Machine-learning estimates, not calculations

| Crystal | Space group | System | Method | Remark | Result |
|---|---|---|---|---|---|
| zinc-blende BAs | - | 1NN complex of one N atom in an interstitial position with a single Sc atom replacing B | ML-HSE06 | shallow levels aren't counted | transition level below conduction band (0/-1) 1.1 eV |
| wurtzite GaN | P63mc | C_Ga-Ta_Ga complex | surrogate HSE06 | shallow levels aren't counted | E_C − ε(+1/0) 0.19 eV |